Surrogate-model predictions

Compound & Symmetry & System & Functional & Remark & Result \\
\hline
baddeleyite (zirconium dioxide) & - & defect pair of an As atom occupying a Zr lattice site and a Lu atom occupying a Zr lattice site & estimated hybrid DFT (HSE06) & - & binding energy E$_{b}$ for ($\mathrm{As_{Zr}}$–$\mathrm{Lu_{Zr}}$) (q = 0) from $\mathrm{As_{Zr}}$ (q = +1) + $\mathrm{Lu_{Zr}}$ (q = -1) (isolated defects minus complex) 0.42 eV \\
monoclinic hafnia & P2$_{1}$/c & defect pair of a Nb atom occupying a Hf lattice site and Cu in an interstitial position & estimated hybrid DFT (HSE06) & - & binding energy E$_{b}$ for ($\mathrm{Nb_{Hf}}$–$\mathrm{Cu_{i}}$) (q = -2) from $\mathrm{Nb_{Hf}}$ (q = -1) + $\mathrm{Cu_{i}}$ (q = -1) (isolated defects minus complex) 0.2 eV \\
h-boron nitride & P6$_{3}$/mmc & defect pair of a C atom occupying a B lattice site and a Si atom occupying a B lattice site & surrogate hybrid DFT (HSE06) & - & binding energy E$_{b}$ for neutral pair from neutral constituents (isolated defects minus complex) 0.94 eV \\
sapphire (aluminum oxide) & - & defect pair of a Mg atom occupying an Al lattice site and a S atom occupying an O lattice site & ML-hybrid DFT (HSE06) & shallow levels aren't counted & (5+/3+) CTL above the VBM 0.44 eV \\
bixbyite In2O3 & Ia-3 & Re on In's site next to Te on O's site & ML-predicted hybrid DFT (HSE06) & shallow levels aren't counted & (8+/6+) CTL above the VBM 0.02 eV \\
β-Ga2O3 & C2/m & Be on Ga's site next to interstitial F & ML-estimated hybrid DFT (HSE06) & shallow levels aren't counted & (-/2-) CTL above the VBM 2.2 eV \\
diamond-cubic germanium & - & defect pair of substitutional Te and H in an interstitial position & estimated hybrid DFT (HSE06) & - & binding energy E$_{b}$ for ($\mathrm{Te_{Ge}}$–$\mathrm{H_{i}}$) (q = +1) from $\mathrm{Te_{Ge}}$ (q = +2) + $\mathrm{H_{i}}$ (q = -1) (isolated defects minus complex) 1.3 eV \\
yttria & Ia$\bar{3}$ & Lu diffusing interstitially, bixbyite, charge state +3 & estimated DFT (r2SCAN) & - & migration barrier 1.91 eV \\